ML-DFT (r2SCAN) gives CaSrBaLi4Ge2N6 (P1) a modulus of rigidity of 49.0 GPa.
ML-DFT (r2SCAN) predicts that LaZr7 (Fm-3m) has a modulus of rigidity of 27.4 GPa.
ML-r²SCAN+rVV10 predicts that Ga4Zn3HgAs4S4 (Pm) has a modulus of rigidity of 36.3 GPa.
ML-DFT (r2SCAN) gives Ir16Sr7AuO48 (Cm) a modulus of rigidity of 37.5 GPa.
ML-DFT (r2SCAN) predicts that W3ReCu4Ti8 (R-3) has a modulus of rigidity of 58 GPa.
ML-DFT (r2SCAN) predicts that La15Zn3CuSi8Ni (I4mm) has a modulus of rigidity of 27.2 GPa.
ML-DFT (r2SCAN) gives Na5FeBiSbS7 (P-1) a modulus of rigidity of 17.5 GPa.
ML-DFT-PBEsol predicts that ZnHf2C (P63/mmc) has a modulus of rigidity of 66 GPa.
ML-DFT (r2SCAN) predicts that MgAlO4B (Ccc2) has a modulus of rigidity of 40.4 GPa.
ML-r²SCAN+U+rVV10 gives WMn3Ca5Se12O4 (P21) a modulus of rigidity of 16.6 GPa.
ML-DFT (r2SCAN) gives TaCoTe2 (P21/c) a modulus of rigidity of 16.4 GPa.
ML-DFT-PBEsol gives Gd3Y2Mg5Ag (Cmcm) a modulus of rigidity of 22.4 GPa.
ML-DFT-PBEsol gives Al9Co2Y3 (Immm) a modulus of rigidity of 71 GPa.
ML-DFT (r2SCAN) gives Zn2AuPtMg2Sc2 (P-4m2) a modulus of rigidity of 40.9 GPa.
ML-DFT (r2SCAN) gives Ga8Al3 (C2/m) a modulus of rigidity of 12.4 GPa.
ML-DFT (r2SCAN) predicts that Ga2InTi3Tm (C222) has a modulus of rigidity of 58 GPa.
ML-DFT (r2SCAN) gives Ra2ZnO3 (C2/c) a modulus of rigidity of 32.7 GPa.
ML-DFT (r2SCAN) gives FrKSbF5 (Cmcm) a modulus of rigidity of 10.2 GPa.
ML-r²SCAN+rVV10 gives InGaSn2 (Fm-3m) a modulus of rigidity of 8.8 GPa.
ML-DFT (r2SCAN) gives AlSmBaO4 (I4mm) a modulus of rigidity of 85 GPa.
ML-DFT (r2SCAN) gives Mg4CdSe5 (Cmc21) a modulus of rigidity of 16.9 GPa.
ML-r²SCAN+rVV10 predicts that Zr2Te2S (R-3m) has a modulus of rigidity of 26.3 GPa.
ML-r²SCAN+rVV10 gives In4Mg4K3CsCl24 (P1) a modulus of rigidity of 9.0 GPa.
ML-DFT (r2SCAN) predicts that Au2LiGe (Fm-3m) has a modulus of rigidity of 14.9 GPa.